tetragonal Bi1 In1 Ti6 (I4/mmm)
functional: ML-r²SCAN
electron-phonon resistivity at 300 K: 105 micro-ohm cm

tetragonal Al3 Hf4 Rh1 Ta2 (P4/mbm)
functional: ML-r²SCAN
electron-phonon resistivity at 300 K: 72 micro-ohm cm

tetragonal Dy1 Ga2 Ir1 Zn1 (I4mm)
functional: ML-r²SCAN
electron-phonon resistivity at 300 K: 24.7 micro-ohm cm

cubic Co3 V1 (Fm3̄m)
functional: ML-GGA-PBEsol
electron-phonon resistivity at 300 K: 19.2 micro-ohm cm

tetragonal Al8 Ge4 Zr1 (I4/mmm)
functional: ML-GGA-PBEsol
electron-phonon resistivity at 300 K: 20.4 micro-ohm cm

Hf3Hg3O (Fd-3m)
functional: ML-r²SCAN
electron-phonon resistivity at 300 K: 136 micro-ohm cm

Cu3P4Au9 (Cmcm)
functional: ML-r²SCAN
electron-phonon resistivity at 300 K: 49 micro-ohm cm

trigonal N1 Ti2 (P3̄m1)
functional: ML-r²SCAN
electron-phonon resistivity at 300 K: 38.3 micro-ohm cm

orthorhombic Au1 Si4 Ti2 (Cmcm)
functional: ML-r²SCAN
electron-phonon resistivity at 300 K: 34.0 micro-ohm cm

tetragonal La1 O2 Pu1 Se4 Sn2 (P4/mmm)
functional: ML-r²SCAN
electron-phonon resistivity at 300 K: 91 micro-ohm cm

Ta5S2 (I4/mmm)
functional: ML-PBEsol with spin–orbit coupling
electron-phonon resistivity at 300 K: 44.6 micro-ohm cm

hexagonal Au6 Fe1 Si5 (P6̄2m)
functional: ML-r²SCAN
electron-phonon resistivity at 300 K: 41.0 micro-ohm cm